Approximate values from a learned model for materials that may not exist (not first-principles results):

ML-DFT (r2SCAN) predicts that EuHgO2 in R-3m, No. 166 has a cohesive energy of 4.01 eV/atom.
ML-DFT (r2SCAN) gives ZrTaCN in P63mc, No. 186 a cohesive energy of 7.75 eV/atom.
ML-r2SCAN+rVV10 predicts that Co3Ni2IrSe12 in C2/m has a cohesive energy of 3.92 eV/atom.
ML-DFT (r2SCAN) predicts that YLaV2O8 in I-4m2, No. 119 has a cohesive energy of 6.62 eV/atom.
ML-DFT (r2SCAN) gives Ca5Mg2In in Pbam a cohesive energy of 2.20 eV/atom.
ML-DFT (r2SCAN) gives CrSc2O6 in Ibam, No. 72 a cohesive energy of 6.08 eV/atom.
ML-r2SCAN+rVV10 gives C6H2KAs3O7 in P21/m, No. 11 a cohesive energy of 5.02 eV/atom.
ML-r2SCAN+rVV10 gives TaIr5 in P4/mmm, No. 123 a cohesive energy of 7.91 eV/atom.
ML-DFT (r2SCAN) predicts that Ba2SbPt3Ga4 in P-4m2, No. 115 has a cohesive energy of 4.31 eV/atom.
ML-r2SCAN+rVV10 gives HfSc3S9 in R3m, No. 160 a cohesive energy of 5.22 eV/atom.
ML-r2SCAN+rVV10 predicts that La3Ti2SiSbN5 in I4mm has a cohesive energy of 6.17 eV/atom.
ML-DFT (r2SCAN) gives MoSn3B2 in Amm2 a cohesive energy of 4.59 eV/atom.
ML-r2SCAN+rVV10 gives Ag8SiTe6 in Pmn21, No. 31 a cohesive energy of 3.08 eV/atom.
ML-DFT (r2SCAN) predicts that MgZr4Ti3Pd4 in Pmmn, No. 59 has a cohesive energy of 5.10 eV/atom.
ML-DFT (r2SCAN) gives TlPt4 in Cmmm, No. 65 a cohesive energy of 4.98 eV/atom.
ML-DFT (r2SCAN) gives Ca5N2Se2 in C2/m a cohesive energy of 4.27 eV/atom.
ML-r2SCAN+rVV10 gives C16H15ClN2S2 in P-1, No. 2 a cohesive energy of 4.91 eV/atom.
ML-r2SCAN+rVV10 gives BaYAgTeS2 in Cmcm a cohesive energy of 4.80 eV/atom.
ML-DFT (r2SCAN) predicts that Rb4Ca3H10 in I4/mmm, No. 139 has a cohesive energy of 2.39 eV/atom.
ML-DFT (r2SCAN) predicts that Ti2CoPdCu2Ga2 in P3m1 has a cohesive energy of 4.36 eV/atom.
ML-DFT (r2SCAN) predicts that HfRh5Cu2 in I4/mmm, No. 139 has a cohesive energy of 5.57 eV/atom.
ML-DFT (r2SCAN) gives Mn2SnGe6 in I41/a, No. 88 a cohesive energy of 3.54 eV/atom.
ML-DFT (r2SCAN) predicts that BaRhSbCl in P4/nmm has a cohesive energy of 4.39 eV/atom.
ML-DFT (r2SCAN) gives Pd3VGe2 in P21/m a cohesive energy of 4.53 eV/atom.